Estimates, from a fitted model

# ML-estimated bandgap [eV]; ML-estimated highest optical phonon frequency [cm⁻¹]
ZnSe0.83S0.17 = 2.71, 299
Ca3Mn13O21 = 1.82, 693
Pb0.94SSr0.06 (Fm-3m, No. 225) = 0.56, 87.4
BaSn3O7 = 3.58, 794
Fe1.03Te0.92Se0.08 = 0.52, 254
Cr4AgGdO14 (I4, No. 79) = 1.77, 990
Sr2V4Se3O18 = 2.39, 966
CsSrPS4 (Pnma, No. 62) = 3.90, 579
KEuI3 = 2.69, 132
CuGa0.64P0.36S2 = 2.41, 481
Cs2KPdF6 = 2.38, 527
BiI0.56Cl0.44 = 0.23, 173
EuGeTe3 = 0.76, 222
CuGa0.3Cr0.7O2 = 2.93, 730
H17C10Br3O8 = 5.31, 3196
Ga0.2In1.8FeO4 = 2.24, 675
VAgSe3 (Pbcm, No. 57) = 0.29, 295
strontium thiogallate (SrGa2S4) = 3.98, 411
Ba2InBiSe4.94S0.06 = 1.83, 232
Sn0.92Zr0.08O2 = 4.04, 792
Hf0.75Cu8Si0.25S6 = 1.59, 426
CuFeCr4O8 = 1.70, 701
IN = 2.05, 1070
Lu0.3Ho0.7VO4 = 3.68, 900
BaHo2S4 = 2.84, 318
Rb4Pt2CF16 = 3.23, 897
SrPtO3 = 1.76, 640
KCu2Sn3P10 = 1.07, 439
CaScTe3Ag = 1.05, 216
Y0.15C0.85N = 4.74, 2351
Na1.9Li0.1C2O4 = 4.22, 1670
RbBe2AlCl2O3 = 7.70, 1092